# Neural-network predictions for known or invented materials (not simulated directly)

[ML-r²SCAN+rVV10] orthorhombic ordered SiSe0.5S0.5 (Pmc21): longitudinal sound speed = 4.55 km/s
[ML-r²SCAN] HfMoCu (P4/nmm): longitudinal sound speed = 4.93 km/s
[ML-r²SCAN] monoclinic Sn7Cu2La6 (C2/m): longitudinal sound speed = 3.97 km/s
[ML-r²SCAN] hexagonal Al3Pt2PdLa3 (P-62m): longitudinal sound speed = 4.04 km/s